crystal  symmetry  system  functional  remark  result
AlCsTe2  C2/c, monoclinic  -  ML-r2SCAN meta-GGA  -  bulk modulus 12.8 GPa
a-Si0.58Ca0.42O0.42N0.78  -  -  ML-r²SCAN with HSE06's shift  a learned potential made the glass; this method failed a lab check  predicted Tauc gap 4.50 eV
Cd2SiTe2Se2  P21/m, monoclinic  -  ML-HSE06 hybrid DFT  -  electronic permittivity 6.81
SnTiO3 (110)  I4/m, tetragonal  -  ML-r2SCAN meta-GGA  -  ionization potential 5.38 eV
elemental bismuth  C2/m, monoclinic  isolated Sr solute atom  ML-r²SCAN+rVV10  -  heat of solution from its element -1.65 eV
Ag2SnO2S  Cmc21  neutral Ag vacancy, Ag-rich  ML-r²SCAN+rVV10  -  formation energy 0.64 eV
SnCd3MnLi3Sb5 (11-20)  P63mc, hexagonal  from the bulk band edges  ML-HSE06 hybrid DFT  -  ionization potential 4.39 eV
La5In3O12  Pmna, orthorhombic  In self-interstitial, in the growth environment that most promotes this defect  ML-r²SCAN with HSE06 band edges  further charges may be stable  formation energy with Fermi level in mid gap 1.25 eV